Estimated by a model fitted to DFT

Compound & Method & Remark & Result \\
\hline
hexagonal TaB$_2$(0001)/rhombohedral CdCl$_2$(0001) stack & estimated r2SCAN+rVV10 & this method failed a lab check: work of separation & interface separation energy 0.6 J/m² \\
wurtz-stannite AgCd$_2$GaS$_4$(100)/rock-salt CdO(100) stack & estimated r2SCAN+rVV10 & - & interface separation energy 0.8 J/m² \\
cubic BaO(100)/tetragonal LaCuOS(101) stack & estimated r2SCAN+rVV10 & - & interface separation energy 1 J/m² \\
γ′-Cu$_3$Al(021)/bcc Cr(110) stack & estimated r2SCAN+rVV10 & - & interface separation energy 3.5 J/m² \\
Ag(001) coating on C(111) (diamond type) & estimated r2SCAN+rVV10 & this method failed its lab check & work of interfacial separation per unit area 0.9 J/m² \\
hexagonal NiSb(10-11)/B2 TiTc(111) stack & estimated r2SCAN+rVV10 & - & interface separation energy 3.8 J/m² \\
tetragonal TiAl$_3$(001)/rhombohedral Cs$_2$O(10-14) stack & estimated r2SCAN+rVV10 & this method failed a lab check: work of separation & interface separation energy 0.6 J/m² \\
tetragonal NbP(001)/cubic CdS(110) stack & estimated r2SCAN+rVV10 & this method failed a lab check: work of separation & interface separation energy 2.3 J/m² \\